# A fitted model's guesses for possibly hypothetical materials

Calculations on amorphous silicon strontium oxynitride (Si0.96Sr0.04O1.238N0.481) with ML-r2SCAN (remark: a learned potential made the glass) yield a formation energy per atom (ΔE_f) of -2.31 eV per atom.
With ML-r2SCAN, we obtain for Pd2InSe3 [P-3m1] a rigidity modulus of 23.3 GPa.
Calculations on CuC8 [No. 47] with ML-r²SCAN, quasi-harmonic to first order yield a mean linear thermal expansion coefficient at 300 K from r2SCAN of 6.7 ppm/°C.
With ML-r2SCAN, we obtain for the interface between HfPt and HfO2, with 4.5 O/nm² at the interface (remark: a learned potential made the glass; this method failed a lab check) a Φ_m,eff of 3.82 eV.
Calculations on Ni3Ge on β-Ga2O3(010) with ML-r²SCAN with HSE06 band edges (remark: this method failed a lab check) yield an E_c − E_F at the interface of 0.92 eV.
Calculations on amorphous Se0.5Ge0.19Te0.13Ga0.11Si0.07 with ML-r²SCAN+D3 (remark: a learned potential made the glass) yield a predicted band gap excluding tail states of 1.53 eV.
With ML-r2SCAN, we obtain for crystalline RhW on amorphous HfO2 (remark: a learned potential made the glass) an unrelaxed W_ad of 2.60 J m-2.
Calculations on Na2Bi2PaTe4 [No. 12] with ML-r²SCAN+rVV10 yield a ΔE_f of -0.76 eV per atom.
With ML-HSE06, we obtain for Mg3VO4 [No. 13] an electronic dielectric constant of 3.45.
With ML-r2SCAN, we obtain for YMg3Al8 [P3m1] a rigidity modulus of 35.6 GPa.
Calculations on an Al0.1875In0.8125As/In0.5Al0.4375Ga0.0625As0.875Sb0.125 heterostructure, pseudomorphic on InAs(001) with ML-HSE06 with spin–orbit coupling (remark: this method failed a lab check) yield a conduction band discontinuity ΔE_c (positive if higher in In0.5Al0.4375Ga0.0625As0.875Sb0.125) of 0.29 eV.
With ML-r²SCAN+rVV10, we obtain for a dilute Sn dopant in Sb [No. 166] a heat of solution ΔH_sol from the pure element of 0.05 eV.